At the ML-r2SCAN+rVV10 level, K₂Sc₂Ga₂Se in #139 shows an interband ε2 at 3 eV of 7.24.
According to ML-r2SCAN+U and HSE06, RbCo(HPO₄)F₂ in #20 has a thin-film piezo coefficient e31f (max.) of 0.093 C/m².
According to ML-DFT (r2SCAN), Sr₅Ag₂Se in #140 has a shear wave velocity of 1.66 km s⁻¹.
At the ML-DFT (r2SCAN) level, YbIn in #123 shows a second-order elastic constant C13 of 41 GPa.